Estimates for ideal, clean interfaces

{"compound": "body-centered tetragonal In(110)/rock-salt InTe(100) junction", "method": "ML-predicted r2SCAN+rVV10", "ideal work of separation (W_sep) [J m⁻²]": 0.7}
{"compound": "P63/mmc Nb4AlC3(0001) on I4/mcm Pt3Ge(101)", "method": "ML-predicted r2SCAN+rVV10", "ideal work of separation (W_sep) [J m⁻²]": 4.9}
{"compound": "rhombohedral LaCuO₃(101̄4)/cubic CoAl₂O₄(110) junction", "method": "ML-predicted r2SCAN+rVV10", "remark": "this method failed a lab check: work of separation", "ideal work of separation (W_sep) [J m⁻²]": 2.8}
{"compound": "tetragonal InGaP₂(100) [zincblende (110)]/orthorhombic AlInN₂(100) [wurtzite (11-20)] junction", "method": "ML-predicted r2SCAN+rVV10", "ideal work of separation (W_sep) [J m⁻²]": 1.5}
{"compound": "rhombohedral MoB₂(011̄2)/cubic LaPt₂(110) junction", "method": "ML-predicted r2SCAN+rVV10", "ideal work of separation (W_sep) [J m⁻²]": 3.1}
{"compound": "L12 NbIr₃(110)/tetragonal Sr₂ZnN₂(001) junction", "method": "ML-predicted r2SCAN+rVV10", "remark": "this method failed a lab check: work of separation", "ideal work of separation (W_sep) [J m⁻²]": 2.9}
{"compound": "cubic CsAu(110)/trigonal BaZnO₂(101̄2) junction", "method": "ML-predicted r2SCAN+rVV10", "ideal work of separation (W_sep) [J m⁻²]": 0.8}
{"compound": "fcc Rh(111)/cubic BeS(110) junction", "method": "ML-predicted r2SCAN+rVV10", "remark": "this method failed a lab check: work of separation", "ideal work of separation (W_sep) [J m⁻²]": 1.6}
{"compound": "film of Sr(111) on CeO₂(110)", "method": "ML-predicted r2SCAN+rVV10", "remark": "this method failed a lab check: a work of adhesion's change between two substrates", "separation work [J m⁻²]": 2.2}
{"compound": "cubic Ca(110)/face-centered cubic Ag(100) junction", "method": "ML-predicted r2SCAN+rVV10", "ideal work of separation (W_sep) [J m⁻²]": 1.6}
{"compound": "P4/nmm SmSF(001) on R-3m RbSmS2(10-14)", "method": "ML-predicted r2SCAN+rVV10", "ideal work of separation (W_sep) [J m⁻²]": 0.5}
{"compound": "bcc Na(110)/hexagonal MgB₂(0001) junction", "method": "ML-predicted r2SCAN+rVV10", "ideal work of separation (W_sep) [J m⁻²]": 2}
{"compound": "Fm-3m Al(111) on R-3 MgPSe3(0001)", "method": "ML-predicted r2SCAN+rVV10", "remark": "this method failed a lab check: work of separation", "ideal work of separation (W_sep) [J m⁻²]": 0.4}
{"compound": "tetragonal Ba₂OTe(001)/pyrochlore Gd₂Ti₂O₇(100) junction", "method": "ML-predicted r2SCAN+rVV10", "ideal work of separation (W_sep) [J m⁻²]": 0.7}
{"compound": "monoclinic CuAl(001)/bcc Cr(110) junction", "method": "ML-predicted r2SCAN+rVV10", "ideal work of separation (W_sep) [J m⁻²]": 3.3}
{"compound": "hexagonal PdTe(0001)/monoclinic MoO₂(101̄) junction", "method": "ML-predicted r2SCAN+rVV10", "ideal work of separation (W_sep) [J m⁻²]": 0.8}